LiNiNbO4 (space group No. 95), (001) surface plane / an ML model of the study of adsorption in HSE06+D4 (starting from r²SCAN's structures) / adsorption energy of OH by HSE06+D4 1.37 eV
monolayer MoSSe (Se side down) on Mg(0001) / ML-r²SCAN+rVV10 with HSE06 band edges (remark: this method failed a lab check) / electron barrier 0.59 eV
Mg2TiSiO6 (space group No. 146) / ML-DFT (r2SCAN) / static dielectric constant 15.9
Ge4Te2Se3S3 (space group No. 38) / ML-r²SCAN+rVV10 / shear modulus 10.0 GPa
Pr2CBr (space group No. 194) / ML-DFT (r2SCAN) / bulk modulus 68 GPa
Sc5NbC6 (space group No. 12), neutral vacant C site, C-rich / ML-DFT (r2SCAN) / formation energy -0.05 eV
Rb3SrO2 (space group No. 14), neutral vacant O site, O-rich / ML-DFT (r2SCAN) / formation energy 4.96 eV
non-crystalline Se-S-Sn (20 at.% S and 9 at.% Sn, balance Se) / ML-DFT (r2SCAN) (remark: a learned potential made the glass) / static dielectric constant 8.1
Sm4Ho2Mg3Si6 (space group No. 166) / ML-DFT (r2SCAN) (remark: without LO-TO splitting) / highest zone-center phonon frequency 347 cm⁻¹
BaTmCuS3 (space group No. 62) / ML-r²SCAN, without spin-orbit coupling, over all directions / mean electron effective mass 0.62 electron masses
Ba4Sc2TlInTe10 (space group No. 38) / ML-hybrid DFT (HSE06) / predicted band gap 0.69 eV
In0.9375Ga0.0625As0.9375Sb0.0625/AlGaSb (Al content 6.25%) heterojunction grown on GaSb(001) / ML-HSE06 + SOC (remark: this method failed a lab check) / hole barrier from the first layer into the second -0.47 eV
1L MoS2/PdTe2 interface / ML-r²SCAN+rVV10 with HSE06 band edges (remark: this method failed a lab check) / electron barrier 0.65 eV
TlErS2(0001) [R-3m]/RbTbSe2(0001) [R-3m] heterojunction, fit 3 / ML-r²SCAN+rVV10 with HSE06 band edges (remark: 4f levels left out) / valence offset (film less substrate) 0.72 eV
amorphous HfO2–Nb3Re interface / ML-DFT (r2SCAN) (remark: a learned potential made the glass; this method failed a lab check) / effective work function 3.75 eV
Be(0001) on top of BeAl2O4(100) / ML-r²SCAN+rVV10 with HSE06 band edges / electron barrier 4.92 eV